compound	symmetry	case	theory	result
monoclinic La₂Y₆Pd₅Rh	C2/m, monoclinic	-	ML-DFT-r2SCAN	daylight transmittance of a 10 nm film 34.9 %
monoclinic Sr₂ZnBiP	P2₁/m, monoclinic	-	ML-r2SCAN+rVV10 shifted to the HSE06 gap	long-wavelength birefringence 0.63
cubic VIrZn₂	Pm3̄m, cubic	-	ML-DFT-r2SCAN	magnitude of the spin polarization at the Fermi level 0.6 %
orthorhombic BaSiAs₂	I2₁2₁2₁, orthorhombic	-	ML-r2SCAN+rVV10	highest zone-center longitudinal optical phonon frequency 422 cm-1
BaSbAsO6	P3	-	ML-DFT-r2SCAN	estimated smallest valence-to-conduction band separation at the same k-point 4.02 eV
tetragonal AgAc₅Se₄S₄	P4̄2m, tetragonal	-	ML-r2SCAN+rVV10 and r2SCAN	maximum shear piezoelectric charge constant 9.1 pC/N
triclinic Mg₁₇Ni₁₈RhO₃₆	P1̄, triclinic	calculated at 300 K	ML-r2SCAN+U	median mean free path Λ of thermal energy carriers 129 nm
orthorhombic Y₃ScO₄Br₄	Amm2, orthorhombic	-	ML-r2SCAN+rVV10	estimated smallest valence-to-conduction band separation at the same k-point 4.30 eV